All values below are estimates from a machine-learned model of what the named method would give, not calculations or measurements. Some random noise has been added.

Here the complex binding energy for neutral pair from neutral constituents (> 0 is attractive) for the complex formed by La at a substitutional site and Zr at a substitutional site (LaSi–ZrSi) in silicon-I is given by surrogate HSE as 3.1 eV.
For reference, the surrogate r²SCAN dopant segregation energy (positive if the dopant prefers the semiconductor interior to every interface site) for titanium at an interstitial site at the boundary between Si (111) and a film of TiPt₃ (remark: an idealized interface) is -2.4 eV.
Question: For Bi on O's site next to Cu on Ge's site in alpha-quartz GeO2 (P3121), what is the Eb (neutral pair from neutral constituents, isolated defects minus complex) in surrogate HSE? Answer: 4.3 eV.
In surrogate HSE, the binding energy (positive if they attract) (between neutral defects) associated with a Re–Fe defect pair (Re_Ge–Fe_i) in zincblende Si0.5Ge0.5 (chemically ordered alloy) is 2.1 eV.
